# Approximate values from a learned model for known or invented materials

| formula | functional | remark | result |
|---|---|---|---|
| Ni(110) contact to ML MoSSe (S side down) | ML-r2SCAN+rVV10 with HSE06 band edges | this method failed a lab check | electron barrier 0.65 eV |
| Ga(010)/CeO<sub>2</sub>(110) (fluorite type) | ML-r2SCAN+rVV10 | this method failed a lab check | work of separation 1.46 J/m² |